Approximate values from a learned model for possibly hypothetical materials (not calculations).

At the ML-r2SCAN+rVV10 level, amorphous 45.1MgO·45.1SiO2·9.9B2O3 (remark: a learned potential made the glass) shows a formation energy of -2.91 eV/atom.
At the ML-r2SCAN+rVV10 level, amorphous Al74Ti22W4 oxide (remark: a learned potential made the glass) shows a formation energy of -3.19 eV/atom.
At the ML-r2SCAN+rVV10 level, a-Zr31Te35Se34 (remark: a learned potential made the glass) shows a formation energy of -0.82 eV/atom.
At the ML-r2SCAN+rVV10 level, a-B47O35H18 (density 2.411 g/cm³) (remark: a learned potential made the glass) shows a formation energy of -1.04 eV/atom.
According to ML-r2SCAN+rVV10, amorphous 86.4SnO2·13.6B2O3 (remark: a learned potential made the glass) has a formation energy of -1.85 eV/atom.
At the ML-r2SCAN+rVV10 level, amorphous Ge11Sb19Se32Te38 (remark: a learned potential made the glass) shows a formation energy of -0.07 eV/atom.
According to ML-r2SCAN+rVV10, amorphous Si86La14 oxynitride with 53% N (remark: a learned potential made the glass) has a formation energy of -2.01 eV/atom.
At the ML-r2SCAN meta-GGA level, Fe74Zr9B17 metallic glass (remark: a learned potential made the glass) shows a formation energy of 0.01 eV/atom.